Surrogate-model predictions for possibly hypothetical materials:

Crystal	Space group	System	Method	Ionization energy [eV]
CdZn₂Se₃	Cc, #9	(010) surface plane	ML-r²SCAN	6.0
BaBeH₂F₂	Pnma, #62	(001) surface plane	ML-r²SCAN	5.6
RbK2LaSeS2	P21/m	(001) surface	ML-r2SCAN+rVV10	2.9
Cu₂FeGeS₄	I4̄2m, #121	(001) surface plane	ML-r²SCAN	5.1
Ra2Ta2O7	Cmcm	(010) surface	ML-r²SCAN	7.2
ZnTe	F-43m	(111) surface	ML-r²SCAN	5.3
silver aluminate (AgAlO₂)	P6₃/mmc, #194	(101̄0) surface plane	ML-r²SCAN	5.3
C2H5K2NO5S2	P21/c	(10-1) surface	ML-r²SCAN	5.8
LaAuZnAs₂	P2₁3, #198	(100) surface plane	ML-r²SCAN	4.3
ZnGeN2	Pna21	(110) surface	ML-r²SCAN	5.4
Sc2C3N6	R-3c	(0001) surface	ML-r²SCAN	6.8